Estimates, from a fitted model

# ML-estimated band gap [eV]; ML-estimated modulus of rigidity [GPa]; ML-estimated thermal conductivity λ [W/mK]
KHo₀.₉Dy₀.₁S₂: 3.84, 30.2, 2.96
AgBaLaOS₀.₁₂Se₁.₈₈: 2.38, 31.0, 0.93
In₂SrSi₀.₉Ge₀.₁S₆: 2.97, 20.2, 0.79
MnBiO2Br: 2.39, 25.7, 1.34
Li₀.₅Na₀.₅GaMo₂O₈: 3.81, 27.4, 2.24
Br₃H₅N₂SnTi: 1.83, 8.0, 1.25
Ba₄O₁₀Rh₃: 0.48, 38.4, 1.54
Eu₀.₉₂Ba₀.₀₈Se: 2.09, 29.2, 2.02
O₅SrY₂Zn: 4.78, 70, 2.33
Ga₀.₇₁In₀.₂₉As₀.₉Sb₀.₁: 0.86, 37.6, 6.0
TiInGaO5: 3.44, 68, 4.08
Na₀.₉₂K₀.₀₈H: 5.22, 16.6, 4.27
Ni0.98Cu0.02O: 3.63, 89, 23.8
Os2Ge0.18Si2.82: 0.93, 118, 7.9
As₄K₂O₁₆Pd₃Te: 2.06, 21.0, 2.39
Cs₂SnBr₀.₈₄Cl₅.₁₆: 4.14, 5.8, 0.64